Surrogate-model predictions

ML-estimated HSE06 predicts that Sn on In's site next to Y on In's site in bixbyite In2O3 (space group Ia-3) has an E_b (positive if bound) for neutral defects of 0.02 eV. surrogate HSE06 gives N in an interstitial position next to Li in an interstitial position in monoclinic HfO₂ (remark: shallow levels aren't counted) a (3+/2+) charge transition level below the CBM of 3.9 eV. ML-predicted HSE06 predicts that a Ge-for-Ga substitution next to a Cl-for-N substitution in GaN has an E_b (positive if bound) for Fermi energy at the valence band edge of -1.36 eV. ML-predicted HSE06 predicts that a vacancy of Al next to interstitial Cu in zinc-blende AlAs (space group F-43m) has an E_b (positive if bound) for (V_{Al}–Cuᵢ)′′ from V_{Al}′′′ + Cuᵢ• of 2.09 eV. surrogate HSE06 gives a Mo-for-Ga substitution next to a Fe-for-Ga substitution in β-Ga₂O₃ (space group C2/m) (remark: shallow levels aren't counted) a (3+/2+) charge transition level above the VBM of 1.24 eV. estimated HSE06 predicts that Al on In's site next to Ta on In's site in CuAu-I ordered InGaAs2 (space group P-4m2) (an ordered alloy) (remark: shallow levels aren't counted) has a (+/0) charge transition level above the VBM of 0.6 eV. ML-estimated r2SCAN gives Fe migration by the vacancy mechanism in SiC (space group P63mc) (4H, on Si's site, paired with a vacancy of Si, charge +1) a migration barrier of 4.6 eV. ML-HSE06 gives Cl in an interstitial position next to a Ge-for-Zr substitution in m-ZrO₂ an E_b (positive if bound) for neutral defects of 0.75 eV. ML-predicted HSE06 predicts that the W vacancy next to a Ti-for-W substitution in tungstenite (WS₂) (space group P6₃/mmc) (remark: shallow levels aren't counted) has a (-/2-) charge transition level below the CBM of 0.84 eV. ML-HSE06 predicts that Li in an interstitial position next to an Al-for-Sn substitution in romarchite (SnO) (remark: shallow levels aren't counted) has a (+/0) charge transition level above the VBM of 0.03 eV. ML-HSE06 gives F on O's site next to interstitial K in α-quartz SiO2 (space group P3221) (remark: shallow levels aren't counted) a (2+/0) charge transition level above the VBM of 3.86 eV. ML-HSE06 predicts that a Ni-for-Ge substitution next to a Ga-for-O substitution in argutite (GeO₂) has an E_b (positive if bound) for Fermi energy at the conduction band edge of -0.01 eV.